Cu2(OH)3Cl [P21/c]
functional: ML-r²SCAN
electron effective mass: 7.9 m0

film of ZrMo$_{2}$ on ZnO (000-1)
functional: ML-r2SCAN with HSE06 band edges
remark: this method failed a lab check
electron Schottky barrier: 0.14 eV

In–Al–Nb–O glass (20.3 at.% In, 8.9 at.% Al, 7.7 at.% Nb and 63.1 at.% O)
functional: ML-r2SCAN+rVV10
remark: a learned potential made the glass
mass density: 5.66 g cm⁻³

BiSrS$_{3}$ [R3]
functional: ML-HSE
high-frequency dielectric constant ε$_{∞}$: 6.27

β-(In$_{x}$Ga$_{1-x}$)$_{2}$O$_{3}$ (x = 0.125)/β-Al$_{1.25}$In$_{0.25}$Ga$_{0.5}$O$_{3}$ heterojunction, strained to β-Al$_{0.75}$Ga$_{1.25}$O$_{3}$ (001)
functional: an ML model of a dielectric-dependent hybrid + SOC
remark: this method failed a lab check
valence band step from β-Al$_{1.25}$In$_{0.25}$Ga$_{0.5}$O$_{3}$ to β-In$_{0.25}$Ga$_{1.75}$O$_{3}$: 0.25 eV

BaHo$_{2}$PdO$_{5}$ [Pnma]
functional: ML-HSE
high-frequency dielectric constant ε$_{∞}$: 4.63

Ta (110) on top of thortveitite-structured Y$_{2}$Si$_{2}$O$_{7}$ (111)
functional: ML-r2SCAN+rVV10
remark: this method failed a lab check
reversible work per unit area to separate the interface into two free surfaces: 1.66 J/m²

chalcopyrite Al$_{0.5}$Ga$_{0.5}$N, Ga–Al antisite pair, charge: 0
functional: ML-r²SCAN
E$_{f}$ (close antisite pair): 0.12 eV

HfSn$_{7}$O$_{16}$ [Immm], vacancy-mediated O self-diffusion, ion charge: -2, path: the easiest
functional: ML-HSE06 on a learned potential's paths
migration barrier: 1.30 eV

Zn–In–Si–O glass (35.13 at.% Zn, 10.77 at.% In, 0.94 at.% Si and 53.16 at.% O)
functional: ML-r2SCAN+rVV10
remark: a learned potential made the glass
formation energy: -1.63 eV/atom

LiPrAs$_{2}$S$_{6}$ [P2$_{1}$/c]
functional: ML-r²SCAN
shear modulus G: 16.7 GPa

In–Sr–Sn–O glass (21.2 at.% In, 14.1 at.% Sr, 6.2 at.% Sn and 58.4 at.% O)
functional: ML-r2SCAN+rVV10
remark: a learned potential made the glass
Young modulus: 82 GPa

Co$_{2}$FeAl (110)/rhombohedral BaTiO$_{3}$ (11-20)
functional: ML-r2SCAN+rVV10
remark: this method failed a lab check
work per unit area to separate the interface into two free surfaces: 1.33 J/m²

Al7B3 [P63mc], (0001) surface
functional: ML-GGA-PBEsol
surface formation energy: 1.14 J/m²

CaAuScS$_{3}$ [Cmcm]
functional: ML-r²SCAN
electron effective mass: 0.96 m0

Ga$_{3}$La$_{2}$Pb$_{3}$ [P6$_{3}$/mcm]
functional: ML-r²SCAN
bulk modulus B$_{0}$: 52 GPa